Machine-learning estimates, not calculations

- α-Al2O3, interstitial N next to one Zn atom in place of a host Al atom: ML-estimated HSE06 (remark: shallow levels aren't counted) -1/-2 level relative to the VBM 4.23 eV
- monoclinic HfO2, Lu on Hf's site next to interstitial O: ML-estimated HSE06 (remark: shallow levels aren't counted) ε(0/-1) − E_V 1.22 eV
- baddeleyite (ZrO2), Ga on Zr's site next to W on Zr's site: estimated HSE06 (remark: shallow levels aren't counted) ε(-2/-3) above the valence band maximum 5.18 eV
- β-Ga2O3 (space group C2/m), C at an O site paired with Mo replacing a Ga atom: estimated HSE06 (remark: shallow levels aren't counted) transition level above valence band (+2/+1) 2.09 eV
- hexagonal GaN, nearest-neighbour configuration of Mo occupying one Ga site and one Li atom in an interstitial position: ML-predicted HSE06 (remark: shallow levels aren't counted) +3/+2 charge-state transition energy above the VBM 1.02 eV